Surrogate-model predictions

crystal, functional, remark, work of separation [J/m²]
Fd-3m Ge(111) on Pbam Pb3O4(100), ML-r2SCAN+rVV10, -, 1.53
I-43d Sc4C3(110) covered by Pm-3m ErMg(110), ML-r2SCAN+rVV10, this method failed a lab check: work of separation, 2.57
R-3m PtCoO2(01-12) on P-6m2 TaN(10-10), ML-r2SCAN+rVV10, -, 2.4
Fm-3m Rh(110) on P63/mcm Hf5Al3N(10-10), ML-r2SCAN+rVV10, -, 5.38
Pnnm OsP2(010) covered by R-3c CaCO3(0001), ML-r2SCAN+rVV10, -, 0.87
Fm-3m Ni(111) on Pna21 ZnSiN2(100), ML-r2SCAN+rVV10, this method failed a lab check: work of separation, 2.55
Fm-3m ThSe(100) covered by Fm-3m ScSe(100), ML-r2SCAN+rVV10, -, 0.58
Fm-3m HoS(100) covered by Fm-3m ScSb(100), ML-r2SCAN+rVV10, -, 0.93
Rh(111) on SiC(10−10) (4H structure), ML-r2SCAN+rVV10, this method failed its lab check, 3.79
Pmmn Cu3Ge(001) covered by P6_3/mmc V2GaC(0001), ML-r2SCAN+rVV10, -, 4.08
I4/mcm TlInTe2(110) covered by R-3m LiPb(11-20), ML-r2SCAN+rVV10, this method failed a lab check: work of separation, 0.71
Fd-3m YRh2(100) on Pnma GdGaO3(100), ML-r2SCAN+rVV10, this method failed a lab check: work of separation, 2.22
F-43m TiPtGe(100) on Fdd2 Sr3As4(110), ML-r2SCAN+rVV10, -, 1.84
F-43m TiPtGe(110) covered by Fm-3m Co(111), ML-r2SCAN+rVV10, this method failed a lab check: work of separation, 4.02
Fm-3m Cs2TeBr6(111) covered by Fd-3m C(111), ML-r2SCAN+rVV10, -, 0.23
P213 PdGa(111) on P42/mnm Ti2N(110), ML-r2SCAN+rVV10, -, 4.23
I4/mmm SnF4(001) covered by Fm-3m LiI(110), ML-r2SCAN+rVV10, -, 0.29
P6_3/mmc MoS2(0001) covered by P4/nmm ZrSiS(001), ML-r2SCAN+rVV10, this method failed a lab check: work of separation, 0.32
R-3m MgB9N(0001) covered by R-3c Zr3O(0001), ML-r2SCAN+rVV10, this method failed a lab check: work of separation, 3.68
P6_3mc ZnS(0001)B covered by Im-3m K(111), ML-r2SCAN+rVV10, this method failed a lab check: work of separation, 1.05
I4/mcm W2B(001) on P4/nmm CaHBr(001), ML-r2SCAN+rVV10, this method failed a lab check: work of separation, 0.4
P2_1/c HfO2(11-1) covered by P2_13 CoSi(110), ML-r2SCAN+rVV10, this method failed a lab check: work of separation, 1.02
I4/mcm SrS2(100) covered by P6_3/mmc Cr2AlC(0001), ML-r2SCAN+rVV10, this method failed a lab check: work of separation, 3.4
I4/mmm TiGa3(001) on Pn-3m SiC2N4(110), ML-r2SCAN+rVV10, this method failed a lab check: work of separation, 0.62
TiAl(101) bonded to rutile-type OsO2(110), ML-r2SCAN+rVV10, "this method has passed no lab check, and failed one on pairs that react", 4.18
I41/a SrWO4(001) on I4/mmm Ba4As2O(001), ML-r2SCAN+rVV10, -, 0.69
P3_221 SiO2(10-11) covered by Pm-3n Mo3Si(110), ML-r2SCAN+rVV10, this method failed a lab check: work of separation, 3.21
Fm-3m Ca(110) on Pm-3m NbIr3(100), ML-r2SCAN+rVV10, -, 3.11
P6_3/mmc Pt2B(0001) covered by Cmcm YGe(010), ML-r2SCAN+rVV10, -, 3.19
Pnma Fe3C(010) covered by Fm-3m LaH2(111), ML-r2SCAN+rVV10, -, 1.93
Pnma NiSi(011) covered by Cmcm NiB(110), ML-r2SCAN+rVV10, -, 3
Pnma IrSi(010) covered by R-3m As(0001), ML-r2SCAN+rVV10, -, 1.5